ML-r2SCAN, quasi-harmonic to first order predicts that Sr4P6O19 (I23) has a mean linear thermal expansion at 300 K by r2SCAN of 11.2 10⁻⁶/K.
ML-r²SCAN predicts that Cs4Mg3F10 (I4/mmm) has a predicted band gap of 7.38 eV.